Predictions of a model fitted to DFT for possibly hypothetical materials (not simulated directly)

ML-r2SCAN+rVV10 with HSE06 band edges predicts that a Fd-3m LaRu2(111) contact to P41212 MgAs4(100) (remark: this method failed a lab check) has a Schottky barrier to the conduction band of 0.66 eV.
ML-DFT (r2SCAN) predicts that crystalline Au3Cu on an a-HfO2 substrate (remark: a learned potential made the glass; this method failed a lab check) has an effective work function of the metal on the dielectric of 4.88 eV.
ML-DFT (r2SCAN) predicts that the (010) facet of SnBeAg2TeSe3 in No. 8 has a surface energy γ of 0.36 J m-2.
ML-DFT (r2SCAN) gives Al0.79Si0.12Sr0.09Ox glass (remark: a learned potential made the glass) an estimated energy gap including band tails of 4.17 eV.
ML-r2SCAN, from the Fermi surface predicts that InRh5Ge in No. 123 has an average plasma frequency ω_p of 4.71 eV.
ML-DFT (r2SCAN) gives HfLu on amorphous Al2O3 with 4.5 O/nm² between them (remark: a learned potential made the glass) an unrelaxed work of separation of 3.56 J m-2.
ML-DFT (r2SCAN) gives FeSbO4 in No. 65 a high-frequency relative permittivity of 5.09.
ML-DFT (r2SCAN) predicts that a neutral F vacancy in P3O6F3 in R3m (F-rich) has a formation enthalpy of 5.34 eV.
ML-DFT (r2SCAN) gives Cs6NaCa5CoH20 in R-3 an estimated energy band gap of 2.59 eV.
ML-DFT (r2SCAN) predicts that a stack with Ce oxide between amorphous SiO2 and amorphous HfO2 at a coverage of 3.6×10¹⁴ cations/cm² (remark: a learned potential made the glass; this method failed a lab check; the HfO2 is largely crystalline) has a shift in threshold voltage of -0.486 V.
ML-DFT (r2SCAN) predicts that a neutral vanadium vacancy defect (Va_V) in SrHfV2O8 in No. 12 (V-rich regime) has a formation enthalpy of 12.72 eV.
ML-hybrid DFT (HSE06) gives the (203) surface of Tl2Sr(TeO3)2 in C2/m (from the bulk band edges) a valence band maximum below the vacuum level of 5.45 eV.
ML-HSEsol predicts that B2SeIn in No. 160 has an estimated energy band gap of 0.05 eV.
ML-DFT (r2SCAN) gives Si0.83Ta0.12Al0.05Ox glass (remark: a learned potential made the glass) an estimated energy gap including band tails of 4.19 eV.
ML-r2SCAN+rVV10 with HSE06 band edges gives S-site F (FS) in Ni3Cs2S4 in No. 194 (remark: further charges may be stable) a (-/0) thermodynamic transition level above the valence band edge of 1.87 eV.
ML-r2SCAN+U+rVV10 gives CaNiMg14O16 in Pmmm an estimated energy band gap of 3.86 eV.